crystal  symmetry  system  theory  remark  result
Ba3TlPb2O9  P-3m1  -  ML-r2SCAN+U  -  square root of the mean-square Fermi velocity 3.25 ×10⁵ m/s
Ba4Al3InAg8  R3m  -  ML-r²SCAN  -  absorptive part of the interband relative permittivity at 0.75 eV 42.8
ScPt4B  I-42d  -  ML-r²SCAN  -  ħω of the lowest plasmon 14.5 eV
Mg2Rh4LaGe  P4/mmm  -  ML-r²SCAN  -  Young modulus 144 GPa
Sc5Ru4In  P4/mmm  -  ML-r²SCAN  -  width of the hyperbolic region 0.000 eV
K2CsCeBr6  P21/c  -  ML-r2SCAN+U  -  net magnetic moment μ 0.112 μ_B/atom
cadmium telluride (CdTe)  P63mc  Gd substitutional on Cd (Gd_Cd)  ML-HSE  further charges may be stable; 4f levels left out  donor ionization energy (1+/0) 0.01 eV
Zr6IrBi2  P-62m  -  ML-r²SCAN  -  average acoustic velocity 2.79 km/s
BiGaTeO6  P312  Se substitutional on O (Se_O), growth conditions giving the lowest defect formation energy  ML-r2SCAN with HSE06 band edges  further charges may be stable  E_f(q = 0, E_F = E_VBM) 3.00 eV
BS2F3  C2/c  -  ML-r2SCAN+rVV10 and r2SCAN  -  total IR intensity 2294 km/mol
Cs2RbInBi2O6  P-1  -  ML-r²SCAN  -  vib. free energy (600 K) -152 meV atom⁻¹
tetragonal Ta2Si(211)/C49 ZrSi2(010)  -  -  ML-r2SCAN+rVV10  -  contact potential -0.80 eV
Sr3CaS4  Cmmm  -  ML-r2SCAN+rVV10  -  Debye temperature from the first moment of the phonon density of states 328 K
Cu3Au(111) coating on CuAl2-type Ta2Si(112)  -  -  ML-r2SCAN+rVV10  this method failed a lab check  contact angle 4 degrees
Co6SnHf  Pmm2  -  ML-r²SCAN  -  square root of the mean-square Fermi velocity 2.73 ×10⁵ m/s
Eu2TePd2ClO12  P4mm  -  ML-r²SCAN  -  bulk resistivity × electron mean free path 157 ×10⁻¹⁶ Ω m²